Estimated by a model fitted to DFT

Si, phosphorus on a lattice site complexed with vanadium in an interstitial position by ML-estimated HSE06 hybrid DFT -> association energy (positive means attraction) for P(Si)^{•} + vanadium(i)^{×} → (P(Si)–vanadium(i))^{•} 0.19 eV
β-Ga2O3 (C2/m), As on O's site next to Mn on Ga's site by ML-predicted HSE06 hybrid DFT -> association energy (positive means attraction) for As(O)^{•••} + Mn(Ga)^{•} → (As(O)–Mn(Ga))^{••••} 0.57 eV